formula & space group & method & intraband plasma frequency [eV] \\
\hline
Mn2 Sn2 Zn1 & P4/mbm & ML-DFT (r2SCAN) & 3.6 \\